Approximate values from a learned model:

We ran an ML model of the study of adsorption in HSE06 (starting from r²SCAN's structures) on Ti₂HfB(100) surface in Cmmm and found that its HSE06 ΔE_ads(H) is -1.33 eV.
We ran an ML model of the study of adsorption in HSE06+D4 (starting from r²SCAN's structures) on the (11-20) surface of BaZn2P2 in P-3m1 and found that its energy change on sulfur adsorption using the HSE06 hybrid functional with Grimme's D4 dispersion is -0.98 eV.
When CuMn₃La₂Ge₄(103) surface in P-4m2 is calculated with ML-RPBE, the E_ads(H) from RPBE is -0.12 eV.
We ran ML-RPBE on Sc₃LiTe₄(103) surface in I4/mmm and found that its *COOH adsorption energy ΔE from RPBE is -0.92 eV.
When GaAgS₂(110) surface in I-42d is calculated with ML-RPBE, the *CO adsorption energy ΔE from RPBE is -0.17 eV.
When Cr₂VC₂(010) surface in Cmcm is calculated with ML-r²SCAN, the H adsorption energy (r2SCAN) is -0.49 eV.
We ran ML-RPBE on Pt₄ZnS₅(001) surface in I-4m2 and found that its E_ads(Cl) from RPBE is -0.28 eV.
We ran an ML model of the study of adsorption in HSE06 (starting from r²SCAN's structures) on SnCr₃(111) surface in Pm-3m and found that its HSE06 ΔE_ads(H) is -0.85 eV.
When KSiON(010) surface in Ima2 is calculated with an ML model of the study of adsorption in HSE06+D4 (starting from r²SCAN's structures), the energy of adsorption of CO from the D4-corrected HSE06 hybrid functional is -0.53 eV.
We ran an ML model of the study of adsorption in HSE06 (starting from r²SCAN+rVV10's structures) on the (121) surface of BiCrO3 in Pnma and found that its HSE06 ΔE_ads(O) is 1.26 eV.
We ran an ML model of the study of adsorption in HSE06+D4 (starting from r²SCAN's structures) on the (10-14) surface of CaZrPt2As2 in P63/mmc and found that its energy change on sulfur adsorption using the HSE06 hybrid functional with Grimme's D4 dispersion is -1.96 eV.
When Zn₂O₅(20-1) surface in C2/c is calculated with ML-r²SCAN, the H adsorption energy (r2SCAN) is -0.75 eV.